Surrogate-model predictions

When the HfRu(110)/GdScO3(001) interface is calculated with ML-predicted r2SCAN+rVV10 (remark: this method failed a lab check: work of separation), the ideal work of separation (W_sep) is 2.81 J/m^2.
We ran ML-predicted r2SCAN+rVV10 on P-3m1 Zr5Te6(10-10) on Cmcm ScSi(010) and found that its ideal work of separation (W_sep) is 1.27 J/m^2.
When an Os(0001) coating on V2O5(001) (shcherbinaite type) is calculated with ML-predicted r2SCAN+rVV10 (remark: this method failed a lab check: a work of adhesion's change between two substrates), the separation work is 1.09 J/m^2.
We ran ML-predicted r2SCAN+rVV10 on the Cr(110)/Nb2Se(100) interface and found that its ideal work of separation (W_sep) is 2.86 J/m^2.
When the RbNdSe2(10-14)/TeO2(101) interface is calculated with ML-predicted r2SCAN+rVV10, the ideal work of separation (W_sep) is 0.75 J/m^2.
When the YGe(010)/V2GaC(0001) interface is calculated with ML-predicted r2SCAN+rVV10, the ideal work of separation (W_sep) is 3.57 J/m^2.
We ran ML-predicted r2SCAN+rVV10 on Fdd2 Sr3P4(010) on P-1 CaGe2O5(10-1) and found that its ideal work of separation (W_sep) is 1.31 J/m^2.
We ran ML-predicted r2SCAN+rVV10 on P4/mmm NbIr(101) on Fm-3m Al(100) and found that its ideal work of separation (W_sep) is 3.71 J/m^2.
We ran ML-predicted r2SCAN+rVV10 on Pm-3n V3Ge(100) on Im-3m V(100) and found that its ideal work of separation (W_sep) is 4.54 J/m^2.
When the Mg3NF3(100)/SnF3(100) interface is calculated with ML-predicted r2SCAN+rVV10, the ideal work of separation (W_sep) is 0.77 J/m^2.
We ran ML-predicted r2SCAN+rVV10 on the AlSb(110)/cubic HfO2(110) interface and found that its ideal work of separation (W_sep) is 1.32 J/m^2.
We ran ML-predicted r2SCAN+rVV10 on the In(001)/SnS2(0001) interface (remark: this method failed a lab check: work of separation) and found that its ideal work of separation (W_sep) is 0.44 J/m^2.
When the NiSi(001)/WTe2(001) interface is calculated with ML-predicted r2SCAN+rVV10, the ideal work of separation (W_sep) is 0.72 J/m^2.
When the RuO2(110)/Pt2Si(112) interface is calculated with ML-predicted r2SCAN+rVV10, the ideal work of separation (W_sep) is 1.85 J/m^2.
We ran ML-predicted r2SCAN+rVV10 on the CoSi2(111)/CuInO2(01-12) interface (remark: this method failed a lab check: work of separation) and found that its ideal work of separation (W_sep) is 1.62 J/m^2.
We ran ML-predicted r2SCAN+rVV10 on the ErMg(110)/Ta2N(0001) interface and found that its ideal work of separation (W_sep) is 3.76 J/m^2.
When the MgBr2(0001)/RbAgO(110) interface is calculated with ML-predicted r2SCAN+rVV10, the ideal work of separation (W_sep) is 0.25 J/m^2.
When the NdGa2(0001)/CrO2(100) interface is calculated with ML-predicted r2SCAN+rVV10, the ideal work of separation (W_sep) is 3.58 J/m^2.
When the perovskite CaSnO3(010)/AgCl(100) interface is calculated with ML-predicted r2SCAN+rVV10, the ideal work of separation (W_sep) is 1.23 J/m^2.
We ran ML-predicted r2SCAN+rVV10 on the Cu3TaSe4(100)/CaHCl(001) interface and found that its ideal work of separation (W_sep) is 0.5 J/m^2.
When the LaSn3(100)/c-BN(110) interface is calculated with ML-predicted r2SCAN+rVV10 (remark: this method failed a lab check: work of separation), the ideal work of separation (W_sep) is 1.06 J/m^2.
When the Si(111)/CaIr2P2(0001) interface is calculated with ML-predicted r2SCAN+rVV10, the ideal work of separation (W_sep) is 2.8 J/m^2.
When the Ti3Al(20-21)/cubic CuI(110) interface is calculated with ML-predicted r2SCAN+rVV10 (remark: this method failed a lab check: work of separation), the ideal work of separation (W_sep) is 1.75 J/m^2.
We ran ML-predicted r2SCAN+rVV10 on the cubic C(111)/hexagonal ZnS(0001)A interface and found that its ideal work of separation (W_sep) is 1.58 J/m^2.